{"compound": "DyPt₈P₂", "space_group": "C2/m", "method": "ML-r²SCAN", "Poisson ratio": 0.375}